Learned estimates of DFT results.

Formula & Space group & System & Theory & Remark & Result \\
\hline
Ba3AlInTe3Se2 & P-1 & - & ML-DFT-r2SCAN & - & static k value 15.5 \\
PrInP$_2$ & R$\bar{3}$m & (10$\bar{1}$1)-oriented surface, from the bulk band edges & ML-DFT-HSE06 & 4f levels left out & ionization energy 4.18 eV \\
Ru$_2$Cr$_3$TiO$_{16}$ & C2/c & - & ML-r2SCAN+U+rVV10 & without LO-TO splitting & ω$_{max}$(Γ) 1027 cm⁻¹ \\
titanium(0001) bonded to zirconia(210) (polar orthorhombic hafnia structure) & - & - & ML-r2SCAN+rVV10 with HSE06 band edges & - & electron injection barrier 1.04 eV \\
Ta$_7$BiO$_{19}$ & P6$_3$22 & - & ML-r2SCAN+D4 & without LO-TO splitting & ω$_{max}$(Γ) 963 cm⁻¹ \\
AlP$_{0.375}$As$_{0.625}$/In$_{0.125}$Al$_{0.75}$Ga$_{0.125}$P$_{0.8125}$Sb$_{0.1875}$ on a (110) GaP substrate & - & - & ML-HSE06+SOC & this method failed a lab check & conduction band offset (In$_{0.125}$Al$_{0.75}$Ga$_{0.125}$P$_{0.8125}$Sb$_{0.1875}$ relative to AlAs$_{0.625}$P$_{0.375}$) -0.04 eV \\
Mo$_4$LuCa & F$\bar{4}$3m & - & ML-r2SCAN, from the Fermi surface & - & average plasma frequency 5.04 eV \\
Fe$_3$Sc$_2$BaH$_2$O$_{16}$ & C2/c & - & ML-DFT-r2SCAN & - & bulk modulus B 76 GPa \\
amorphous SiO2/HfO2 with an oxide layer of 50% Gd and 50% W & - & - & ML-DFT-r2SCAN & a learned potential made the glass; this method failed a lab check; the HfO2 is largely crystalline & threshold voltage shift ΔV$_{th}$ -0.251 V \\
β-Al$_{0.5}$In$_{0.25}$Ga$_{1.25}$O$_3$/β-Ga$_{0.75}$Al$_{1.25}$O$_3$ on a (001) β-Al$_{0.75}$In$_{0.25}$GaO$_3$ substrate & - & - & an ML model of a dielectric-dependent hybrid+SOC & this method failed a lab check & valence band offset (β-Al$_{0.5}$In$_{0.25}$Ga$_{1.25}$O$_3$ relative to β-Al$_{1.25}$Ga$_{0.75}$O$_3$) 0.26 eV \\
FePS$_3$ (2L) & - & - & ML-r2SCAN+rVV10 & this method failed a lab check & work of separation 0.269 J/m2 \\
amorphous Al48Hf34Si18 oxynitride with 30% N & - & - & ML-r2SCAN+rVV10 & a learned potential made the glass & formation energy per atom (E$_{form}$) -2.72 eV/atom \\